Machine-learning estimates, not calculations

{"compound": "P6/mmm NbAu2(11-20) on P4/mmm NbRu(111)", "method": "ML-predicted r2SCAN+rVV10", "work of separation (WoS) [J/m^2]": 4.29}
{"compound": "P63/mmc Mg(0001) on P63/mmc Os(10-11)", "method": "ML-predicted r2SCAN+rVV10", "work of separation (WoS) [J/m^2]": 3.48}
{"compound": "Ni3Sn4(001)/MgPd(100) interface", "method": "ML-predicted r2SCAN+rVV10", "work of separation (WoS) [J/m^2]": 2.72}
{"compound": "diplatinum silicide (101)/nickel subsulfide (10-11) interface", "method": "ML-predicted r2SCAN+rVV10", "work of separation (WoS) [J/m^2]": 1.74}
{"compound": "Ir4Si5(100)/platinum(111) interface", "method": "ML-predicted r2SCAN+rVV10", "work of separation (WoS) [J/m^2]": 3.65}
{"compound": "LaZn(110)/strontium sulfide (100) interface", "method": "ML-predicted r2SCAN+rVV10", "remark": "this method failed a lab check: work of separation", "work of separation (WoS) [J/m^2]": 0.83}
{"compound": "Hf3Al3C5(0001)/ThRh3(110) interface", "method": "ML-predicted r2SCAN+rVV10", "work of separation (WoS) [J/m^2]": 4.51}
{"compound": "Hf5Al3N(10-10)/silver oxide (110) interface", "method": "ML-predicted r2SCAN+rVV10", "remark": "this method failed a lab check: work of separation", "work of separation (WoS) [J/m^2]": 4.92}